Machine-learning estimates, not calculations

CuAl₂(211) (I4/mcm) covered by MoO₂(101) (P4₂/mnm) by estimated r2SCAN+rVV10 -> work per unit area to separate the interface into two free surfaces 2.21 J/m²
Ca₄P₂O(001) (I4/mmm) covered by ZrRh₃(100) (Pm3̄m) by estimated r2SCAN+rVV10 (remark: this method failed a lab check: work of separation) -> work per unit area to separate the interface into two free surfaces 2.14 J/m²
interface between La(001) and ZrO₂(001) (baddeleyite structure) by estimated r2SCAN+rVV10 (remark: this method failed a lab check: a work of adhesion's change between two substrates) -> reversible work per unit area to separate the interface into two free surfaces 1.94 J/m²
FeGa₃(101) (P4₂/mnm) covered by Cu(111) (Fm3̄m) by estimated r2SCAN+rVV10 (remark: this method failed a lab check: work of separation) -> work per unit area to separate the interface into two free surfaces 2.75 J/m²